# Learned estimates of DFT results (not first-principles results)

We ran ML-r2SCAN+rVV10 on glassy In₀.₆₃Sn₀.₃La₀.₀₇O₁.₆₅ (remark: a learned potential made the glass) and found that its formation energy is -1.90 eV/atom.